Formula	Theory	Remark	Result
Al<sub>0.9375</sub>Ga<sub>0.0625</sub>As<sub>0.375</sub>Sb<sub>0.625</sub>/Al<sub>0.75</sub>Ga<sub>0.25</sub>As<sub>0.0625</sub>Sb<sub>0.9375</sub> heterojunction, pseudomorphic on Al<sub>0.8125</sub>Ga<sub>0.1875</sub>Sb(001)	ML-HSE06 with spin–orbit coupling	this method failed a lab check	band offset CBM(Al<sub>0.75</sub>Ga<sub>0.25</sub>As<sub>0.0625</sub>Sb<sub>0.9375</sub>) − CBM(Al<sub>0.9375</sub>Ga<sub>0.0625</sub>As<sub>0.375</sub>Sb<sub>0.625</sub>) 0.30 eV
ZnSe0.6875Te0.3125/Ge on ZnSe(001)	ML-HSE06 with spin–orbit coupling	this method failed a lab check	band offset CBM(Ge) − CBM(ZnSe<sub>0.6875</sub>Te<sub>0.3125</sub>) -0.17 eV
InAs/In<sub>0.625</sub>Al<sub>0.375</sub>As<sub>0.75</sub>Sb<sub>0.25</sub> heterojunction, pseudomorphic on ZnTe(001)	ML-HSE06 with spin–orbit coupling	this method failed a lab check	band offset CBM(In<sub>0.625</sub>Al<sub>0.375</sub>As<sub>0.75</sub>Sb<sub>0.25</sub>) − CBM(InAs) 0.56 eV
In0.3125Ga0.6875Sb/Al0.625Ga0.375Sb on AlAs0.25Sb0.75(001)	ML-HSE06 with spin–orbit coupling	this method failed a lab check	band offset CBM(Al<sub>0.625</sub>Ga<sub>0.375</sub>Sb) − CBM(In<sub>0.3125</sub>Ga<sub>0.6875</sub>Sb) 0.44 eV
In0.5Ga0.5As0.9375Sb0.0625/In0.625Al0.25Ga0.125As on GaAs(001)	ML-HSE06 with spin–orbit coupling	this method failed a lab check	band offset CBM(In<sub>0.625</sub>Al<sub>0.25</sub>Ga<sub>0.125</sub>As) − CBM(In<sub>0.5</sub>Ga<sub>0.5</sub>As<sub>0.9375</sub>Sb<sub>0.0625</sub>) 0.17 eV
CdTe/Zn0.3125Mg0.6875Te on MgSe0.1875Te0.8125(110)	ML-HSE06 with spin–orbit coupling	this method failed a lab check	band offset CBM(Zn<sub>0.3125</sub>Mg<sub>0.6875</sub>Te) − CBM(CdTe) 0.67 eV
MgS0.875Se0.125/Si0.5Ge0.5 on Si0.125Ge0.875(001)	ML-HSE06 with spin–orbit coupling	this method failed a lab check	band offset CBM(Si<sub>0.5</sub>Ge<sub>0.5</sub>) − CBM(MgS<sub>0.875</sub>Se<sub>0.125</sub>) -0.53 eV
GaAs0.8125P0.1875/Ge on GaAs(001)	ML-HSE06 with spin–orbit coupling	this method failed a lab check	band offset CBM(Ge) − CBM(GaAs<sub>0.8125</sub>P<sub>0.1875</sub>) -0.10 eV
In<sub>0.8125</sub>Ga<sub>0.1875</sub>As<sub>0.6875</sub>P<sub>0.3125</sub>/Al<sub>0.3125</sub>Ga<sub>0.6875</sub>As<sub>0.1875</sub>P<sub>0.8125</sub> heterojunction, pseudomorphic on InP(001)	ML-HSE06 with spin–orbit coupling	this method failed a lab check	band offset CBM(Al<sub>0.3125</sub>Ga<sub>0.6875</sub>As<sub>0.1875</sub>P<sub>0.8125</sub>) − CBM(In<sub>0.8125</sub>Ga<sub>0.1875</sub>As<sub>0.6875</sub>P<sub>0.3125</sub>) 0.43 eV
In0.75Ga0.25As/MgSe0.625Te0.375 on GaSb(110)	ML-HSE06 with spin–orbit coupling	this method failed a lab check	band offset CBM(MgSe<sub>0.625</sub>Te<sub>0.375</sub>) − CBM(In<sub>0.75</sub>Ga<sub>0.25</sub>As) 1.53 eV
GaSb<sub>0.3125</sub>P<sub>0.6875</sub>/Ga<sub>0.75</sub>In<sub>0.25</sub>As heterojunction, pseudomorphic on In<sub>0.25</sub>Ga<sub>0.75</sub>As(001)	ML-HSE06 with spin–orbit coupling	this method failed a lab check	band offset CBM(In<sub>0.25</sub>Ga<sub>0.75</sub>As) − CBM(GaP<sub>0.6875</sub>Sb<sub>0.3125</sub>) -0.53 eV
In<sub>0.4375</sub>Al<sub>0.5</sub>Ga<sub>0.0625</sub>As/In<sub>0.0625</sub>Ga<sub>0.9375</sub>As<sub>0.4375</sub>P<sub>0.5625</sub> heterojunction, pseudomorphic on GaAs<sub>0.9375</sub>Sb<sub>0.0625</sub>(001)	ML-HSE06 with spin–orbit coupling	this method failed a lab check	band offset CBM(In<sub>0.0625</sub>Ga<sub>0.9375</sub>As<sub>0.4375</sub>P<sub>0.5625</sub>) − CBM(In<sub>0.4375</sub>Al<sub>0.5</sub>Ga<sub>0.0625</sub>As) 0.08 eV